Surrogate-model predictions

crystal	system	theory	remark	charge-state transition level (-3/-4) referenced to the VBM [eV]
baddeleyite-type hafnia	Ag–B complex (AgHf–BHf)	ML-DFT-HSE06	shallow levels aren't counted	2.45